Values estimated by a neural network (not simulated directly)

When AgCa3F12LaPd [#174] is calculated with ML-hybrid DFT (HSE06), the predicted VBM–CBM gap is 3.40 eV.